At the ML-DFT-HSE06 level, orthorhombic SrGe2B2O8 in Pnma shows an electronic dielectric constant of 2.8.

At the ML-r2SCAN+U and HSE06 level, MnW(PO4)2 in P21/m shows an electronic dielectric constant of 3.2.